A fitted model's guesses for known or invented materials (not simulated directly)

## intermetallic Gd2TmZn3Ir3 (Cmme, orthorhombic)
ML-r²SCAN results
energy of formation: -0.71 eV per atom

## boron oxide (B2O3) (Cmcm, orthorhombic)
ML-r²SCAN results
energy of formation: -2.50 eV per atom